ML estimates for known or invented materials (not first-principles results):

crystal, space group, system, theory, remark, result
two-layer CrZnSe4, -, -, ML-r²SCAN+rVV10, this method failed a lab check, separation energy per unit area 0.396 J m⁻²
melt-quenched amorphous N0.55Sc0.3P0.15 (2.854 g/cm3), -, -, ML-r²SCAN+rVV10, a learned potential made the glass, Young's modulus (Y) 218 GPa
BaCdNiH2F4, No. 2, -, ML-r²SCAN+U, -, m_h 4.6 m0
Ba2Mn2Bi2O, P63/mmc, -, ML-HSE06, -, electronic dielectric constant 9.8
melt-quenched amorphous B0.47Al0.23Ca0.15Si0.15O1.5, -, -, ML-r²SCAN+rVV10, a learned potential made the glass, formation energy relative to the pure elements -2.90 eV atom⁻¹
In0.4375Ga0.5625As/GaAs0.75P0.25 on InP(001), -, -, ML-HSE06 with spin–orbit coupling, this method failed a lab check, valence-band offset (first layer minus the second layer) -0.11 eV
amorphous Ge33S36Te31, -, -, ML-r²SCAN+rVV10, a learned potential made the glass, density ρ 4.13 g/cm³
Fe2Si, I4/mcm, (112) surface, ML-r2SCAN, -, work function Φ 4.31 eV
Re(0001) on top of Al-terminated V2AlC(0001), -, -, ML-r²SCAN+rVV10, this method failed a lab check, interface separation energy 4.51 J m⁻²
HfW2 on a diamond(110) substrate, -, -, ML-r2SCAN, -, interface energy 3.76 J m⁻²
La6Y2Ti9O30, Cm, -, ML-r2SCAN, -, bulk modulus 162 GPa
AgNbO3/CaTiO3 (substrate: BiSc0.25Lu0.75O3(001)), -, -, an ML model of a dielectric-dependent hybrid with spin–orbit coupling, this method failed a lab check, conduction-band offset (second layer minus the first layer) 0.63 eV
SrPd2O6, No. 162, -, ML-r2SCAN, without LO-TO splitting, highest optical phonon frequency at Γ 631 cm⁻¹
amorphous Zr63La26Hf11 oxynitride with 80% N, -, -, ML-r2SCAN, a learned potential made the glass, ε_s 28.8
Mg8Hg16Cu7SnS32, No. 121, (001) face, ML-r2SCAN, -, surface energy σ 0.38 J m⁻²
GeAs, No. 176, antimony-on-germanium substitution, "an ML model of the study of a defect (r²SCAN, against HSE06's band edges)", further charges may be stable, "energy of formation of the defect with the Fermi energy at the gap centre, in the growth limit that favours it 0.80 eV"